| Compound | Space group | Functional | Remark | Result |
|---|---|---|---|---|
| Ba2CdAsP | Cmc21 | ML-r²SCAN+rVV10 shifted to the HSE06 gap | - | birefringence at long wavelengths 0.081 |
| Zn4Ag2Ba | I4/mmm, #139 | ML-r²SCAN | probably metallic, and in good metals electrons carry most of the heat | minimum lattice thermal conductivity 0.548 W/(m K) |